Estimates, from a fitted model

For each compound: ML-estimated fundamental gap [eV]; ML-estimated θ_D [K]; ML-estimated ΔH_f [eV/atom]; ML-estimated Young's modulus [GPa]; ML-estimated bulk modulus K [GPa]
Ba4O8RhSb is 1.57 329 -2.5 120 100
Rb1.8Cs0.2TeBr6 is 2.07 129 -1.2 18 15
Re0.06Sb0.94Cl5 is 2.32 135 -0.76 12 8
Sr2GeSe2S2 is 2.65 234 -1.6 49 37
RuK2Si2O7 is 2.27 404 -2.5 78 60
K2H12C3Br2N6O3 is 5.32 266 -0.68 20 16
LiSbAs2 is 0.80 236 -0.25 42 37
V3KTe2O12 is 2.56 326 -2.0 65 49
Ta2Y3Nd5O17 is 4.32 436 -3.7 200 150
Sr1.4Ca5.6H12I2 [P-6] is 3.66 357 -0.8 62 38
Ho2HfS4.7Se0.3 is 1.66 289 -2.1 110 90
MoTl5O4N is 1.99 128 -0.9 27 27
HgLi2GeSe4 is 1.72 203 -0.73 38 39
TaSmSr2O6 is 4.44 411 -3.4 180 140
NbTmSr2O6 is 3.90 448 -3.4 200 140
In5LiS8 is 2.16 257 -0.8 62 65
ZnNdKTe3 is 1.73 160 -1.2 33 22
PbMn2O4 is 1.48 340 -1.8 120 100
Dy2W2O7 is 0.40 411 -2.9 210 180
Pt3Ca2S8 is 1.36 245 -0.9 62 62
Cu2KO2 [Pnma] is 2.09 279 -1.1 52 52
ZrSiTe4 is 0.76 183 -0.63 44 27
La0.02Nd0.98ZnNO is 2.53 400 -1.9 160 140
NiCu2P2S6 is 1.42 260 -0.40 55 40